Machine-learning estimates, not calculations

Task: estimate the ML-estimated r2SCAN+rVV10 result for InNbO4(110) on TlCl(110).
Answer: interfacial work of separation 0.85 J/m^2

Q: What does ML-estimated r2SCAN+rVV10 give for Mg(0001) on cubic PbTiO3(100) (remark: this method failed a lab check: work of separation)?
A: The interfacial work of separation is 1.29 J/m^2.

Q: What does ML-estimated r2SCAN+rVV10 give for CaF2(111) on CaMg2As2(0001)?
A: The interfacial work of separation is 0.46 J/m^2.

Task: estimate the ML-estimated r2SCAN+rVV10 result for Pnnm CrB4(001) on I4/mmm TiGa3(101).
Answer: interfacial work of separation 3.64 J/m^2

Q: What does ML-estimated r2SCAN+rVV10 give for ZnSe(110) on RuAl2(001)?
A: The interfacial work of separation is 1.13 J/m^2.